Surrogate-model predictions

crystal & theory & remark & ideal work of separation [J/m2] \\
\hline
hexagonal cobalt(10-10) grown on bismuth oxytelluride (103) & ML-estimated r2SCAN+rVV10 & this method failed a lab check: work of separation & 1.84 \\
Fm-3m Pt(100) on Pm-3n W(100) & ML-estimated r2SCAN+rVV10 & - & 6.08 \\
lanthanum monotelluride (100) grown on tungsten diphosphide (010) & ML-estimated r2SCAN+rVV10 & - & 1.83 \\
AlInAs2(100) [zincblende (110)] grown on Ba2BiSbO6(11-20) & ML-estimated r2SCAN+rVV10 & - & 1.63 \\